Output of a DFT surrogate for known or invented materials (not first-principles results):

Q: What does ML-r²SCAN give for Pd5Se8 [P-1]?
A: The elastic constant C11 is 69 GPa.

Q: What does ML-r²SCAN give for Rh2Fe4PGe3 [P-4m2]?
A: The elastic constant C11 is 222 GPa.

Task: estimate the ML-r²SCAN result for Bi3Se5O14Cl [Pm].
Answer: elastic constant C11 67 GPa

Task: estimate the ML-r2SCAN+rVV10 result for PtBa6N [P-31m].
Answer: elastic constant C11 23 GPa

Q: What does ML-r²SCAN give for CuPt2Rh [R-3m]?
A: The elastic constant C11 is 420 GPa.

Task: estimate the ML-r²SCAN result for Cr4CoCuO8 [Pm-3m].
Answer: elastic constant C11 283 GPa

Q: What does ML-r²SCAN give for TiSi8TeRu3 [Cmmm]?
A: The elastic constant C11 is 285 GPa.

Q: What does ML-r2SCAN+rVV10 give for NiNb2Se6 [C2/m]?
A: The elastic constant C11 is 27 GPa.

Q: What does ML-r²SCAN give for YBaAs2O7 [P21/c]?
A: The elastic constant C11 is 89 GPa.

Task: estimate the ML-r²SCAN result for CuIr8 [I4/mmm].
Answer: elastic constant C11 584 GPa

Q: What does ML-r²SCAN give for Ca2CoRhSn4 [Amm2]?
A: The elastic constant C11 is 118 GPa.

Task: estimate the ML-r²SCAN result for Ag2CuPd3 [P-3m1].
Answer: elastic constant C11 248 GPa

Task: estimate the ML-r2SCAN+rVV10 result for CaSb3 [C2/m].
Answer: elastic constant C11 66 GPa

Task: estimate the ML-r2SCAN+U result for Mn2MgP4SO15 [C2/c].
Answer: elastic constant C11 144 GPa

Q: What does ML-r²SCAN give for Ba2Co5Ga4 [Fmmm]?
A: The elastic constant C11 is 116 GPa.

Task: estimate the ML-r²SCAN result for Cu2Rh3Ge [P-3m1].
Answer: elastic constant C11 345 GPa

Task: estimate the ML-r²SCAN result for BiAg2Ba5 [I4/mcm].
Answer: elastic constant C11 31 GPa

Q: What does ML-r²SCAN give for Zn15Y12Pr2Ca [I-4m2]?
A: The elastic constant C11 is 104 GPa.

Task: estimate the ML-r²SCAN result for CdBO3H [P21/c].
Answer: elastic constant C11 143 GPa

Q: What does ML-r2SCAN+rVV10 give for Tl5AsSe [P21/m]?
A: The elastic constant C11 is 34 GPa.

Q: What does ML-r²SCAN give for Pd5Ta [Cmmm]?
A: The elastic constant C11 is 280 GPa.

Q: What does ML-r2SCAN+rVV10 give for KRbCl2 [R-3m]?
A: The elastic constant C11 is 35 GPa.

Q: What does ML-r²SCAN give for ZnAgMg3 [Pmmn]?
A: The elastic constant C11 is 88 GPa.

Task: estimate the ML-r²SCAN result for Au3PdGa8Na9Ba3 [Pm-3m].
Answer: elastic constant C11 58 GPa